Machine-learning estimates, not calculations

compound	functional	remark	result
tetragonal Sn (100)/cubic NdZn (100) interface	ML-predicted r²SCAN+rVV10	-	work of interfacial separation 2.13 J/m2
CoAl(110) on Y2SiO5(001) (X2 oxyorthosilicate structure)	ML-predicted r²SCAN+rVV10	this method failed a lab check: a work of adhesion's change between two substrates	work of separation (WoS) 1.13 J/m2
hexagonal PdTe (10-10)/tetragonal CuMnAs (001) interface	ML-predicted r²SCAN+rVV10	-	work of interfacial separation 1.83 J/m2
orthorhombic CrB (010)/tetragonal SrHCl (001) interface	ML-predicted r²SCAN+rVV10	this method failed a lab check: work of separation	work of interfacial separation 0.79 J/m2
Fd-3m ScNi2(100) on P2/c MgWO4(010)	ML-predicted r²SCAN+rVV10	this method failed a lab check: work of separation	work of interfacial separation 1.75 J/m2
cubic ScPt (110)/hexagonal Hf5Ge3 (10-10) interface	ML-predicted r²SCAN+rVV10	-	work of interfacial separation 3.44 J/m2
Im-3m Na(100) on Pm-3m MgPd(110)	ML-predicted r²SCAN+rVV10	-	work of interfacial separation 1.02 J/m2
Zr(0001) on Si-ended Mo5Si3(110) (W5Si3 structure)	ML-predicted r²SCAN+rVV10	this method has passed no lab check, and failed one on pairs that react	work of separation (WoS) 3.71 J/m2
orthorhombic Ir2Si (001)/orthorhombic InGaN2 (100) [wurtzite (11-20)] interface	ML-predicted r²SCAN+rVV10	this method failed a lab check: work of separation	work of interfacial separation 2.49 J/m2
cubic BaMoO3 (100)/tetragonal TiAl (101) interface	ML-predicted r²SCAN+rVV10	-	work of interfacial separation 2.94 J/m2
Pnma Nb2C(100) on Cmcm SnSe(010)	ML-predicted r²SCAN+rVV10	this method failed a lab check: work of separation	work of interfacial separation 2.17 J/m2
cubic PtAl (100)/W (100) (Pm-3n) interface	ML-predicted r²SCAN+rVV10	-	work of interfacial separation 4.79 J/m2
orthorhombic SrRuO3 (010)/orthorhombic Rb2Se3 (010) interface	ML-predicted r²SCAN+rVV10	this method failed a lab check: work of separation	work of interfacial separation 1.1 J/m2
hexagonal NbSi2 (10-10)/tetragonal YVO4 (110) interface	ML-predicted r²SCAN+rVV10	this method failed a lab check: work of separation	work of interfacial separation 1.47 J/m2
cubic MgTe2 (100)/rhombohedral AgScO2 (01-12) interface	ML-predicted r²SCAN+rVV10	-	work of interfacial separation 0.57 J/m2
cubic Ta (110)/tetragonal Hf2Si (211) interface	ML-predicted r²SCAN+rVV10	-	work of interfacial separation 4.58 J/m2
R-3m Bi2GeTe4(0001) on I4/m CsAgO(110)	ML-predicted r²SCAN+rVV10	-	work of interfacial separation 0.29 J/m2
rhombohedral Ni3Se2 (10-11)/tetragonal Mo3B2 (201) interface	ML-predicted r²SCAN+rVV10	-	work of interfacial separation 2.38 J/m2
tetragonal FePd (101)/monoclinic ZrTe3 (10-1) interface	ML-predicted r²SCAN+rVV10	-	work of interfacial separation 1.61 J/m2
hexagonal Ho (0001)/hexagonal V2AlC (0001) interface	ML-predicted r²SCAN+rVV10	-	work of interfacial separation 3.57 J/m2
TaN (10-11) (P-6m2)/orthorhombic PtGe (001) interface	ML-predicted r²SCAN+rVV10	-	work of interfacial separation 3.57 J/m2
monoclinic In6S7 (101)/cubic Na2O (110) interface	ML-predicted r²SCAN+rVV10	-	work of interfacial separation 0.73 J/m2
orthorhombic Bi2TeO6 (110)/orthorhombic Bi2MoO6 (110) interface	ML-predicted r²SCAN+rVV10	-	work of interfacial separation 0.98 J/m2
hexagonal Ti3Al (10-10)/tetragonal In (110) interface	ML-predicted r²SCAN+rVV10	-	work of interfacial separation 2.68 J/m2